Surrogate-model predictions for known or invented materials (not first-principles results):

crystal; method; remark; static dielectric constant ε_0
a-Ge-Se-As (28 at.% Se and 20 at.% As, balance Ge); ML-r2SCAN; a learned potential made the glass; 20.8
amorphous Si62Y32B6 oxynitride with 20% N; ML-r2SCAN; a learned potential made the glass; 9.3